# Machine-learning estimates for possibly hypothetical materials

Formula, Symmetry, Case, Theory, Remark, Result
Sr2RhTaO6, #87, "Br_i, in the growth that favours it most", ML-r²SCAN with HSE06 band edges, further charges may be stable, formation energy with the Fermi level at midgap 6.37 eV
MgCd2ZnS4, #82, "(102) surface plane, from the bulk band edges", ML-HSE06, -, valence band maximum below the vacuum level 6.89 eV
amorphous Al60Mg40 oxide, -, -, ML-r²SCAN+rVV10, a learned potential made the glass, ρ 3.02 g/cm3
SrLa2O4, #122, -, ML-r2SCAN, -, electronic dielectric permittivity εel (r2SCAN meta-GGA) 4.38
CuBe4O5, #74, -, ML-r²SCAN+U, without LO-TO splitting, maximum zone-center phonon frequency (no LO-TO splitting) 907 1/cm
Sr2Pd4Ga3Sb, #115, -, ML-r2SCAN, -, shear modulus 21.7 GPa
Y6GeSi2S3, #12, -, ML-r2SCAN, -, formation energy from the elements -1.61 eV atom⁻¹
BaRh2Si2, I4/mmm, (001) surface, ML-PBEsol, -, surface energy per unit area 0.90 J/m^2